Formula, Symmetry, Functional, Spin splitting of the valence band [meV]
KBaAlH6, No. 5, ML-r²SCAN+SOC, 0.3
V2ZrO5, No. 107, ML-r²SCAN+SOC, 0.2
LuTaO4 (lutetium tantalate), No. 88, ML-r²SCAN+SOC, 0.0
SrY6Si3B6O24F2, No. 156, ML-r²SCAN+SOC, 0.0
Ge2SbAsS3, No. 114, ML-r²SCAN+SOC, 3.9
Sr2HfThP4, No. 10, ML-r²SCAN+SOC, 0.0
GaSi2TaO8, No. 119, ML-r²SCAN+SOC, 0.0
pyrochlore Pt2Y2O7, -, ML-r²SCAN+SOC, 0.0
C16H8O10Sr2, No. 98, ML-r²SCAN+SOC, 0.0
Re10H12Cl4O, No. 4, ML-r²SCAN+SOC, 28.4
K2Tl4Bi3Sb3F24, No. 14, ML-r²SCAN+SOC, 0.0
C12H12O3S, No. 148, ML-r²SCAN+SOC, 0.0
Co2(VF6)(HF2)F2, No. 2, ML-r²SCAN+SOC, 0.0
Ba2As2O5, P21/c, ML-r²SCAN+SOC, 0.0
LiScSeS, No. 160, ML-r²SCAN+SOC, 0.0
NaTlCaF6, No. 102, ML-r²SCAN+SOC, 0.2
Mg2B9H17C13O17, No. 31, ML-r²SCAN+SOC, 0.0
Cu2MnGeTe2S2, No. 5, ML-r²SCAN+SOC, 17.3
Rb3NaBe2F8, No. 164, ML-r²SCAN+SOC, 0.0
NaH3F4, No. 167, ML-r²SCAN+SOC, 0.0
RhTh2O(SbO4)3, No. 150, ML-r²SCAN+SOC, 12.3
NH4EuCl3, R3, ML-r²SCAN+SOC, 4.1
PAsSe4, No. 176, ML-r²SCAN+SOC, 0.0
O12H14I2N2, No. 14, ML-r²SCAN+SOC, 0.0
C10H15ClN4O2S, No. 2, ML-r²SCAN+SOC, 0.0
C7H9Cl3SbN, No. 2, ML-r²SCAN+SOC, 0.0
HfTa(AsO4)3, No. 14, ML-r²SCAN+SOC, 0.0
Pr2Te4SO14, No. 2, ML-r²SCAN+SOC, 0.0
Zr2SeSO2, Cmmm, ML-r²SCAN+SOC, 0.0
NaCu2ICl2, No. 11, ML-r²SCAN+SOC, 0.0
Nb6Bi2Se2O25, No. 4, ML-r²SCAN+SOC, 0.1
RbHWO4, No. 7, ML-r²SCAN+SOC, 1.3